Formula	Symmetry	System	Theory	Remark	(0/1−) thermodynamic transition level above the valence band edge [eV]
CaAgAsTe3	P6_3/mmc, #194	N atom occupying a Te lattice site (N_Te)	ML-HSE06 hybrid DFT	further charges may be stable	0.01
Cu2GaSbS4	Pmn21	S vacancy	ML-HSE06 hybrid DFT	further charges may be stable	1.15